Machine-learning estimates, not calculations

Q: What does surrogate HSE06 give for a defect pair of an interstitial hydrogen atom and iron incorporated on the aluminum sublattice in wurtzite AlN (P63mc) (remark: shallow levels aren't counted)?
A: The (2-/-) double acceptor level below the conduction band is 1.41 eV.

Task: estimate the ML-HSE06 result for a defect pair of tin incorporated on the silicon sublattice and silver incorporated on the silicon sublattice in ZrSiO4 (I41/amd) (remark: shallow levels aren't counted).
Answer: (2-/-) double acceptor level above the valence band 2.26 eV

Q: What does ML-HSE06 give for a defect pair of an interstitial manganese atom and an interstitial chlorine atom in tetragonal SrTiO3 (I4/mcm) (remark: shallow levels aren't counted)?
A: The (4+/5+) transition level above the valence band is 1.02 eV.

Task: estimate the estimated HSE06 result for Hf on Zr's site next to interstitial Mn in monoclinic ZrO2 (P21/c).
Answer: binding energy (Fermi level at the conduction band minimum, positive = bound) 0.08 eV

Task: estimate the surrogate r2SCAN result for In_i diffusion in zinc-blende ZnTe (+1 charge state).
Answer: migration barrier 0.97 eV

Task: estimate the ML-r2SCAN result for vacancy-mediated strontium diffusion on the cadmium sublattice in zinc-blende CdTe (-2 charge state).
Answer: migration barrier 1.52 eV

Task: estimate the surrogate HSE06 result for Pt_i diffusion in bixbyite In2O3 (neutral).
Answer: migration barrier 1.41 eV

Q: What does estimated HSE06 give for Ga on Si's site next to interstitial N in α-quartz SiO2 (P3221) (remark: shallow levels aren't counted)?
A: The (+/2+) double donor level above the valence band is 0.28 eV.

Q: What does estimated HSE06 give for a defect pair of an interstitial fluorine atom and a substitutional beryllium atom in cubic diamond (C) (remark: shallow levels aren't counted)?
A: The (2-/-) double acceptor level above the valence band is 3.34 eV.

Q: What does estimated HSE06 give for Si on Sn's site next to interstitial Ni in rutile SnO2 (P42/mnm) (remark: shallow levels aren't counted)?
A: The (+/2+) double donor level above the valence band is 2.07 eV.

Q: What does ML-predicted r2SCAN give for vacancy-mediated nitrogen diffusion on the oxygen sublattice in wurtzite ZnO (-1 charge state)?
A: The migration barrier is 2.69 eV.

Task: estimate the estimated HSE06 result for a defect pair of an interstitial fluorine atom and scandium incorporated on the tungsten sublattice in tungstenite (WS2) (P63/mmc).
Answer: binding energy (Fermi level at the valence band maximum, positive = bound) 0 eV

Q: What does ML-HSE06 give for a defect pair of a carbon vacancy and iron incorporated on the carbon sublattice in 4H-SiC?
A: The binding energy (Fe_C (q = +1) + V_C (q = +2) ⇌ (Fe_C-V_C) (q = +3), positive = bound) is 0.51 eV.

Q: What does estimated HSE06 give for Zr on Hf's site next to interstitial Be in monoclinic HfO2 (P21/c) (remark: shallow levels aren't counted)?
A: The (0/2+) transition level above the valence band is 4.3 eV.

Task: estimate the surrogate HSE06 result for Zn on La's site next to interstitial H in hexagonal La2O3 (P-3m1) (remark: shallow levels aren't counted).
Answer: (0/+) donor level above the valence band 0.75 eV

Task: estimate the ML-predicted HSE06 result for a defect pair of titanium incorporated on the tin sublattice and lutetium incorporated on the tin sublattice in α-SnO.
Answer: binding energy (Lu_Sn (q = -1) + Ti_Sn (q = 0) ⇌ (Lu_Sn-Ti_Sn) (q = -1), positive = bound) 0.02 eV

Q: What does ML-predicted r2SCAN give for vacancy-mediated copper diffusion on the carbon sublattice in rock-salt TaC?
A: The migration barrier is 3.88 eV.

Task: estimate the estimated HSE06 result for a defect pair of an interstitial manganese atom and a substitutional bismuth atom in diamond-cubic Ge (Fd-3m) (remark: shallow levels aren't counted).
Answer: (+/2+) double donor level above the valence band 0.35 eV

Task: estimate the ML-HSE06 result for a defect pair of an interstitial nickel atom and fluorine incorporated on the oxygen sublattice in rhombohedral perovskite LaAlO3.
Answer: binding energy (neutral pair from neutral constituents, positive = bound) 0.29 eV

Q: What does estimated r2SCAN give for vacancy-mediated iron diffusion on the magnesium sublattice in rock-salt MgO (neutral)?
A: The migration barrier is 2.59 eV.

Task: estimate the ML-predicted HSE06 result for a defect pair of fluorine incorporated on the oxygen sublattice and arsenic incorporated on the gallium sublattice in InGaZnO4 (P2/m) (compositionally ordered alloy).
Answer: binding energy (Fermi level at the valence band maximum, positive = bound) -1.01 eV

Q: What does ML-HSE06 give for a defect pair of indium incorporated on the aluminum sublattice and carbon incorporated on the aluminum sublattice in θ-Al2O3 (C2/m) (remark: shallow levels aren't counted)?
A: The (+/2+) double donor level above the valence band is 0.32 eV.

Task: estimate the estimated HSE06 result for a defect pair of an oxygen vacancy and sulfur incorporated on the oxygen sublattice in ordered Hf0.5Zr0.5O2 (Pc) (compositionally ordered alloy) (remark: shallow levels aren't counted).
Answer: (2-/0) transition level below the conduction band 0.47 eV

Q: What does ML-HSE06 give for a defect pair of a nitrogen vacancy and lanthanum incorporated on the boron sublattice in BN (F-43m) (remark: shallow levels aren't counted)?
A: The (2+/3+) triple donor level above the valence band is 0.72 eV.

Task: estimate the surrogate r2SCAN result for Cu migration by the interstitial mechanism in TiO2 (I41/amd) (anatase, charge +3).
Answer: migration barrier 1.15 eV

Task: estimate the ML-HSE06 result for a defect pair of an interstitial lithium atom and tin incorporated on the gallium sublattice in hexagonal GaN.
Answer: binding energy (neutral pair from neutral constituents, positive = bound) -0.13 eV

Q: What does ML-predicted HSE06 give for F on O's site next to Mn on Ga's site in beta-Ga2O3 (C2/m)?
A: The binding energy (F_O (q = +1) + Mn_Ga (q = +2) ⇌ (F_O-Mn_Ga) (q = +3), positive = bound) is -0.92 eV.

Task: estimate the ML-r2SCAN result for Be migration by the interstitial mechanism in Si2N2O (Cmc21) (orthorhombic, charge 0).
Answer: migration barrier 1.27 eV

Q: What does ML-estimated HSE06 give for a defect pair of a fluorine-on-calcium antisite defect and carbon incorporated on the calcium sublattice in CaF2 (Fm-3m) (remark: shallow levels aren't counted)?
A: The (-/+) transition level above the valence band is 4.92 eV.

Q: What does ML-estimated HSE06 give for Mo_i diffusion in zinc-blende InP (+3 charge state)?
A: The migration barrier is 1.75 eV.

Q: What does estimated HSE06 give for a defect pair of an interstitial copper atom and a substitutional iron atom in diamond cubic Si (Fd-3m)?
A: The binding energy (Fermi level in the middle of the gap, positive = bound) is 0.43 eV.

Q: What does estimated HSE06 give for Zr_i diffusion in bixbyite Sc2O3 (+4 charge state)?
A: The migration barrier is 2.29 eV.